Estimated by a model fitted to DFT

Within estimated HSE06, Sr on In's site next to interstitial H in bixbyite In2O3 (Ia-3) is found to have a binding energy (Fermi energy at the conduction band edge, isolated defects minus complex) of 0.69 eV.